Calculated results with some random noise added

formula	system	theory	(+1/+2) double donor level above the valence band [eV]
ferroelectric orthorhombic hafnia	substitutional titanium impurity at the hafnium site paired with the oxygen vacancy	approximate HSE06 hybrid DFT	3.01